Neural-network predictions for known or invented materials (not first-principles results).

When AgMg2ClO6 (P21/c) is calculated with ML-r2SCAN, the estimated band gap Eg is 1.81 eV.